Approximate values: calculated results with some random noise added.

The predicted segregation energy at the deepest site for Br dissolved in Al at 550 K, using approximate r2SCAN, is -2.15 eV.
In this work, the binding energy (positive if they attract) (Si_Zn(+2) + v_O(+2) → Si_Zn–v_O(+4)) for substitutional Si on the Zn site next to an O vacancy (Si_Zn–V_O) in wurtzite ZnO (P6₃mc) (remark: Si_Zn–v_O(+4) may not be converged) at the approximate HSE06 level is about -1.65 eV.
Method: approximate PBE0; property: transition level above valence band (+2/+1); structure: Mo on Ga's site in β-Ga2O3 (C2/m); value: about 2.8 eV.
Method: approximate HSE06; property: binding energy (positive if they attract) (between neutral defects); structure: substitutional Mg on the Zn site next to a Zn vacancy (Mg_Zn–V_Zn) in ZnGaInO₄ (P2/m, ordered alloy structure) (remark: the host may rearrange around Mg_Zn–v_Zn(0); the host may rearrange around v_Zn(0)); value: about 0.48 eV.
For substitutional Be on the Ga site next to a Ga vacancy (Be_Ga–V_Ga) in GaSb-I, approximate HSE06 gives the binding energy (positive if they attract) (Fermi level at the conduction band's bottom) as -0.67 eV.
At the approximate r2SCAN with HSE06 band edges level, the electron barrier for the ErAs/InAs(001) metal-semiconductor junction (remark: this method failed a lab check: a barrier's change between two contacts on one III–V crystal; this method failed a lab check: a barrier's change between two nitrides or other such compounds on Si or Ge; 4f levels left out) is -0.23 eV.
The migration barrier (along [1 0 0]) for Cu migration by the interstitial mechanism in HfZrO4 (Pc, ordered ferroelectric, charge +2, unpaired electrons: 1), according to approximate HSE06, is about 2.02 eV.
[approximate r2SCAN+rVV10 with HSE06 band edges] The electron barrier for Fm-3m LaSe(100) on R3m InGaZnO4(11-20) (remark: this method failed a lab check: a barrier's change between two metals on one substrate) is about -0.52 eV.
System: Mg on Hf's site next to Sc on Hf's site in monoclinic HfO2 (P21/c); functional: approximate r2SCAN; binding energy (positive if they attract) (Mg_Hf(0) + Sc_Hf(-1) → Mg_Hf–Sc_Hf(-1)): 0.5 eV.
For substitutional C on the N site next to a N vacancy (C_N–V_N) in h-BN (remark: C_N–v_N(0) has rearranged away from the named sites), the approximate HSE06 binding energy (positive if they attract) (between neutral defects) is about 2.78 eV.
Density functional theory with approximate HSE06 puts the metastable transition level above valence band (+1/0) for substitutional C on the O site next to substitutional Y on the Hf site (C_O–Y_Hf) in m-HfO₂ at about 3.37 eV.
The approximate HSE06 binding energy (positive if they attract) (Fermi level at the conduction band's bottom) for Si on Ge's site next to interstitial H in α-quartz GeO2 (P3121) (remark: the host may rearrange around Si_Ge–H_i(-1); the host may rearrange around H_i(-1)) is -0.1 eV.
The energy relative to the main interface site (as an interstitial, in the interface) for H_i at the GaP/Si(001) heterointerface (1.69×10¹⁴ cm⁻²), according to approximate r2SCAN, is about 0.0 eV.
The entry for Mn substituting for Ga or In at the In₀.₅Ga₀.₅As/InP(001) interface (1.43×10¹⁴ cm⁻²) records the approximate r2SCAN segregation energy (from the interior of InP) as -0.14 eV.
For reference, the approximate r2SCAN migration barrier (within the (0 0 1) plane) for interstitial Ta (Taᵢ) diffusion in BN (P6₃/mmc, hexagonal, +2 charge state, unpaired electrons: 3) is 1.98 eV.
For the energy relative to the main interface site (in place of Si, in the second atomic layer of Si0.75Ge0.25) for substitutional Sb on Ge or Si sites at the Si₀.₇₅Ge₀.₂₅/Si(001) interface (1.69×10¹⁴ cm⁻²) (remark: the alloy is an ordered stand-in), the approximate r2SCAN value is about 0.05 eV.
